Values estimated by a neural network for real and hypothetical materials

We ran ML-r²SCAN on monoclinic Li$_3$(C$_2$H$_4$)(PH$_4$)$_3$ in #4 and found that its m*$_{DOS}$ (electrons) is 1.29 m_e. We ran ML-r2SCAN+rVV10 on monoclinic Nb$_2$RbPSe$_{10}$ in #7 and found that its m*$_{DOS}$ (electrons) is 4.5 m_e. When orthorhombic yttrium(III) telluride in #70 is calculated with ML-r2SCAN+rVV10, the m*$_{DOS}$ (electrons) is 0.61 m_e. We ran ML-r2SCAN+U on Ta2PO6 in P42/mnm and found that its m*$_{DOS}$ (electrons) is 3.4 m_e. We ran ML-r2SCAN+rVV10 on trigonal Mo$_2$KCs$_3$S$_8$ in #164 and found that its m*$_{DOS}$ (electrons) is 2.8 m_e. We ran ML-r2SCAN+rVV10 on monoclinic NaRb$_3$Cs$_2$Br$_6$ in #12 and found that its m*$_{DOS}$ (electrons) is 0.37 m_e. We ran ML-r2SCAN+rVV10 on monoclinic MgCaBr$_4$ in #12 and found that its m*$_{DOS}$ (electrons) is 0.44 m_e. We ran ML-r2SCAN+U+rVV10 on monoclinic Co$_5$Na$_5$Cs$_5$I$_{12}$Br$_8$ in #4 and found that its m*$_{DOS}$ (electrons) is 12.3 m_e.